Machine-learning estimates, not calculations

Calculations on a nearest-neighbor pair of Mg at a Ga site and a Br atom occupying an As site in zinc-blende GaAs (F-43m) with ML-HSE06 yield a binding energy of the complex formed via Br_As(+2) + Mg_Ga(-1) → Br_As–Mg_Ga(+1) of 1.04 eV.
Calculations on the Sn_Al-Zn_Al pair in α-Al2O3 with estimated HSE06 yield a defect-pair binding energy for Sn_Al(+1) + Zn_Al(0) → Sn_Al–Zn_Al(+1) of 0.11 eV.
Calculations on a vacancy on the O sublattice with Fe substituting for Zn as its nearest neighbour in B4 ZnO with ML-estimated HSE06 yield a binding energy (positive if they attract) (Fe_Zn(0) + v_O(+2) → Fe_Zn–v_O(+2)) of 0.32 eV.
Calculations on As on Si's site next to Na on Si's site in quartz (SiO2) (P3221) with ML-estimated HSE06 yield a binding energy (attraction positive) for As_Si(+1) + Na_Si(-3) → As_Si–Na_Si(-2) of 3.37 eV.
Calculations on a nearest-neighbor pair of substitutional Al on the Si sublattice and Ag on the Si site in diamond cubic Si with ML-predicted HSE06 yield a binding energy (positive if they attract) (Ag_Si(0) + Al_Si(-1) → Ag_Si–Al_Si(-1)) of 0.75 eV.
Calculations on an Al_Sn substitution paired with fluorine at an oxygen site in litharge-type SnO with surrogate HSE06 yield a pair binding energy (Al_Sn(-1) + F_O(+1) → Al_Sn–F_O(0)) of 0.39 eV.
With ML-predicted HSE06, we obtain for Na on Si's site next to Se on N's site in β-Si3N4 a binding energy associated with Na_Si(0) + Se_N(+1) → Na_Si–Se_N(+1) of 1.68 eV.
Calculations on O on Zn's site next to Te on O's site in InGaZnO4 (P2/m) (an ordered alloy) with surrogate HSE06 yield an equilibrium binding energy at the valence band's top of 0.54 eV.
Calculations on the Ag_Ga-Cd_Ga pair in wurtzite GaN with ML-HSE06 yield a binding energy (positive if they attract) (Fermi level at the valence band's top) of 0.31 eV.
Calculations on interstitial chlorine beside tungsten at a zinc site in sphalerite (ZnS) with ML-HSE06 yield a binding energy (attraction positive) for W_Zn(0) + Cl_i(-1) → W_Zn–Cl_i(-1) of 0.56 eV.
Calculations on interstitial F beside a F_i interstitial in β-Ga2O3 (C2/m) with surrogate HSE06 yield a pair binding energy (F_i(0) + F_i(+1) → F_i–F_i(+1)) of 0.85 eV.
With surrogate HSE06, we obtain for a complex of the B-on-Ge substitution and Fe at an interstitial site at nearest-neighbour separation in rutile GeO2 a stabilization energy of the pair in B_Ge(-1) + Fe_i(+2) → B_Ge–Fe_i(+1) of 2.08 eV.
With ML-predicted HSE06, we obtain for a nearest-neighbor pair of a Zr_In substitution and Cu on the In site in bixbyite In2O3 a binding energy associated with Cu_In(+1) + Zr_In(+1) → Cu_In–Zr_In(+2) of -0.16 eV.
Calculations on O on the Si sublattice immediately neighbouring the Pd-on-C substitution in 4H-SiC with ML-HSE06 yield a binding energy (positive if they attract) (O_Si(0) + Pd_C(-1) → O_Si–Pd_C(-1)) of 2.95 eV.
Calculations on the nearest-neighbour configuration of an extra Ni atom between lattice sites and the Ga-on-Ti substitution in rutile TiO2 with estimated HSE06 yield a binding energy for Ga_Ti(-1) + Ni_i(+1) → Ga_Ti–Ni_i(0) of 0.3 eV.
Calculations on one P atom in place of a host Ge atom immediately neighbouring F occupying one Ge site in SiGe, ordered as zinc blende (the real alloy is random) with surrogate HSE06 yield a binding energy for all-neutral constituents of 1.21 eV.
Calculations on a single La atom replacing Hf paired with Cu on the Hf sublattice at nearest-neighbour distance in monoclinic HfO2 with surrogate HSE06 yield a pair binding energy at total charge -3 of 0.22 eV.
Calculations on a complex of substitutional Sn on the Al sublattice and a missing Al atom in w-AlN with ML-predicted HSE06 yield an energy lowering upon pairing, Sn_Al(+1) + v_Al(-1) → Sn_Al–v_Al(0) of 1.05 eV.
Calculations on a single Hf atom replacing Zr in the first coordination shell of W occupying one Zr site in monoclinic ZrO2 with ML-HSE06 yield a binding energy (positive if they attract) (Fermi level at the host's own trapped hole's level) of 0.05 eV.
With surrogate HSE06, we obtain for germanium substituting for indium paired with a magnesium atom occupying an indium site in CuAu-I ordered InGaAs2 (an ordered alloy) a Fermi-level-dependent binding energy at mid-gap of 0.25 eV.
With ML-estimated HSE06, we obtain for Sr at a site normally held by Si and a vacant Si site on neighbouring sites in sinoite (Si2N2O) a complex binding energy, Sr_Si(-1) + v_Si(-2) → Sr_Si–v_Si(-3) of 1.44 eV.
With surrogate HSE06, we obtain for Si substituting for Ga and one F atom in an interstitial position on neighbouring sites in zinc-blende GaP an energy gain upon Si_Ga(+1) + F_i(-1) → Si_Ga–F_i(0) of 0.57 eV.
Calculations on Zn replacing a B atom next to a F_i interstitial in BN (F-43m) with ML-HSE06 yield a binding energy with pair and constituents neutral of 1.92 eV.
Calculations on the Ge_Mg-C_i pair in rock-salt MgO with surrogate HSE06 yield a defect-pair binding energy for Ge_Mg(+2) + C_i(0) → Ge_Mg–C_i(+2) of 1.12 eV.
With surrogate HSE06, we obtain for the F_i-N_i pair in rutile SnO2 a neutral binding energy of 2.02 eV.
With ML-HSE06, we obtain for O on the P sublattice with a vacancy left by a missing In atom as its nearest neighbour in zinc-blende InP a binding energy for E_F pinned at mid-gap of 1.75 eV.
Calculations on Ta substituting for Mo beside As substituting for S in molybdenite (MoS2) (P63/mmc) with ML-HSE06 yield an energy lowering upon pairing, As_S(0) + Ta_Mo(-1) + h⁺ → As_S–Ta_Mo(0) of 0.29 eV.
With ML-predicted HSE06, we obtain for Al in place of one La atom paired with a N_i interstitial in hexagonal La2O3 (P-3m1) a binding energy with pair and constituents neutral of 0.5 eV.